formula  functional  remark  electron barrier [eV]
Co2FeAl(100) contact to BaSb2O6(11-20)  ML-r2SCAN+rVV10 with HSE06 band edges  this method failed a lab check  0.89